Output of a DFT surrogate for real and hypothetical materials.

ML-r2SCAN+rVV10 run on CoTe3Au2Se3 [P-31m] finished: ωp,max = 4.16 eV
ML-r2SCAN+rVV10 run on CoNb2S6 [C2/m] finished: ωp,max = 3.28 eV
ML-r2SCAN run on Sr4Ag [I4/m, No. 87] finished: ωp,max = 3.04 eV
ML-r2SCAN run on Pr2Rh12P7 [P-6, No. 174] finished: ωp,max = 2.64 eV
ML-r2SCAN run on Ba3Ni7Al2 [R-3m] finished: ωp,max = 3.19 eV
ML-r2SCAN run on Ca2AuCu3P4 [Pbcm, No. 57] finished: ωp,max = 4.41 eV
ML-r2SCAN run on FeNiRhCu [I-4m2, No. 119] finished: ωp,max = 5.53 eV
ML-r2SCAN+rVV10 run on Al3Se [Imm2, No. 44] finished: ωp,max = 7.00 eV
ML-r2SCAN run on Ta2NbSbB8 [P6/mmm, No. 191] finished: ωp,max = 6.36 eV
ML-r2SCAN run on Pt12In5 [I4/m, No. 87] finished: ωp,max = 3.20 eV
ML-r2SCAN run on La2Ti3Ge4 [P21/c, No. 14] finished: ωp,max = 1.80 eV
ML-r2SCAN run on CaAg2Zn3 [P6/mmm, No. 191] finished: ωp,max = 7.44 eV
ML-r2SCAN run on Cu3Pd4Zn4 [P63mc, No. 186] finished: ωp,max = 5.93 eV
ML-r2SCAN run on BaNiRhAl2 [Pmma, No. 51] finished: ωp,max = 4.10 eV
ML-r2SCAN run on Ti5Mn2Se [I4/mcm, No. 140] finished: ωp,max = 2.22 eV
ML-r2SCAN run on Pd5PtAs2 [Immm] finished: ωp,max = 4.43 eV
ML-r2SCAN run on BaLa20MgPd10 [Amm2, No. 38] finished: ωp,max = 1.90 eV
ML-r2SCAN run on Y2Pd4MgSn3 [P-4m2, No. 115] finished: ωp,max = 4.64 eV
ML-r2SCAN run on Ta2Au4C5 [R-3m, No. 166] finished: ωp,max = 4.90 eV
ML-r2SCAN run on CaPtAl11 [C2/m, No. 12] finished: ωp,max = 7.15 eV
ML-r2SCAN run on GaCu4Pd5Pt5W [Pma2] finished: ωp,max = 4.36 eV
ML-r2SCAN run on Ba3LaIn4 [P4/mmm] finished: ωp,max = 3.77 eV
ML-r2SCAN run on Zr7Sc5Ta22As14C18 [P3m1, No. 156] finished: ωp,max = 3.12 eV
ML-r2SCAN run on Y5HfIn2Ni9Sn4 [I4/m] finished: ωp,max = 3.51 eV
ML-r2SCAN run on HfIn4Zn2Ga [P4/mmm, No. 123] finished: ωp,max = 6.17 eV
ML-r2SCAN run on Sc4Pt2CuZn [R-3m] finished: ωp,max = 4.54 eV
ML-r2SCAN run on Cr2SeMn2 [C2/m] finished: ωp,max = 2.46 eV
ML-r2SCAN run on La12Ga11Ag6 [I4/mmm, No. 139] finished: ωp,max = 1.98 eV
ML-r2SCAN run on Ti6MoAl3 [P21/m] finished: ωp,max = 1.75 eV
ML-r2SCAN run on Zn3Ag2Al2 [C2/m, No. 12] finished: ωp,max = 8.04 eV
ML-r2SCAN run on PrBe2 [P6/mmm, No. 191] finished: ωp,max = 5.03 eV
ML-r2SCAN run on YZr2Zn21Co16 [P-1] finished: ωp,max = 3.06 eV